Rough figures, taken from calculations and perturbed at random

1. monoclinic hafnium oxide, ($\mathrm{Y_{Hf}}$–$\mathrm{Ti_{Hf}}$) defect complex: approximate DFT-HSE06 (remark: the host may rearrange around Ti_Hf–Y_Hf(+1)) transition level above valence band (+1/0) 0.74 eV